Estimated by a model fitted to DFT

At the ML-r²SCAN+rVV10 level, Hf3Si2(111) on NiSi(111) shows a work of separation of 3.72 J m⁻².
At the ML-r²SCAN+rVV10 level, P63/mmc Ti3Al(10-10) on C2/m Pt3Si(11-1) shows a work of separation of 5.16 J m⁻².
At the ML-r²SCAN+rVV10 level, Pt(111) on body-centered cubic W(100) shows a work of separation of 5.85 J m⁻².
At the ML-r²SCAN+rVV10 level, CuAl(11-2) on CaCd2Sb2(01-11) (remark: this method failed a lab check: work of separation) shows a work of separation of 1.28 J m⁻².
According to ML-r²SCAN+rVV10, Pd(110) on LiC(101) (remark: this method failed a lab check: work of separation) has a work of separation of 1.73 J m⁻².
At the ML-r²SCAN+rVV10 level, SmSF(001) on MgBr2(0001) shows a work of separation of 0.18 J m⁻².
According to ML-r²SCAN+rVV10, Cu(100) on NbRuSb(110) (remark: this method failed a lab check: work of separation) has a work of separation of 3.05 J m⁻².
According to ML-r²SCAN+rVV10, CaAl4O7(100) on Pb2O3(10-1) has a work of separation of 1.38 J m⁻².
According to ML-r²SCAN+rVV10, LuPd(111) on Ba2SnO4(001) (remark: this method failed a lab check: work of separation) has a work of separation of 1.64 J m⁻².
According to ML-r²SCAN+rVV10, Im-3m K(111) on P63/mmc MoSe2(0001) (remark: this method failed a lab check: work of separation) has a work of separation of 0.62 J m⁻².
According to ML-r²SCAN+rVV10, P21 HfZrO4(001) [ferroelectric hafnia (100)] on Pa-3 MgTe2(100) has a work of separation of 0.79 J m⁻².
According to ML-r²SCAN+rVV10, Ni2Ge(001) on Pd4S(100) has a work of separation of 3.61 J m⁻².
According to ML-r²SCAN+rVV10, ZrMo2(110) on Mg(0001) has a work of separation of 2.67 J m⁻².
According to ML-r²SCAN+rVV10, Ti-ended Ti2AlC(0001) (211 MAX structure) covered by Sb(0001) (remark: this method has passed no lab check, and failed one on pairs that react) has a work of separation of 2.26 J m⁻².
At the ML-r²SCAN+rVV10 level, Cr2AlC(0001) on InP(111)A (remark: this method failed a lab check: work of separation) shows a work of separation of 3.32 J m⁻².
At the ML-r²SCAN+rVV10 level, In(101) on Ta2C(01−12) (anti-CdI2 structure) (remark: this method has passed no lab check, and failed one on pairs that react) shows a work of separation of 2.76 J m⁻².